Machine-learning estimates for materials that may not exist (not calculations)

With ML-r2SCAN+rVV10, we obtain for ML GaTe supported on Ga (010) an unrelaxed work of adhesion of 0.41 J/m². With ML-r2SCAN+rVV10, we obtain for ML Bi₂Te₃ supported on Ag (100) an unrelaxed work of adhesion of 0.82 J/m². With ML-r2SCAN+rVV10, we obtain for ML MoSe₂ supported on NiAl (110) an unrelaxed work of adhesion of 0.74 J/m². With ML-r2SCAN+rVV10, we obtain for ML PdS₂ supported on TaN (110) an unrelaxed work of adhesion of 4.81 J/m². Calculations on ML MoTe₂ supported on Td-WTe₂ with ML-r2SCAN+rVV10 yield an unrelaxed work of adhesion of 0.29 J/m². With ML-r2SCAN+rVV10, we obtain for ML PdSe₂ supported on NiSi₂ (110) an unrelaxed work of adhesion of 1.46 J/m². Calculations on ML WSSe (S side down) supported on Ni (111) with ML-r2SCAN+rVV10 yield an unrelaxed work of adhesion of 1.26 J/m². Calculations on ML MoSSe (S side down) supported on Pb (100) with ML-r2SCAN+rVV10 yield an unrelaxed work of adhesion of 0.42 J/m².